Output of a DFT surrogate for materials that may not exist (not first-principles results):

triclinic Y₆TiNi₂As₂Pb₄ in P1 by ML-r2SCAN => plasmonic quality −ε1/ε2 at 633 nm 0.0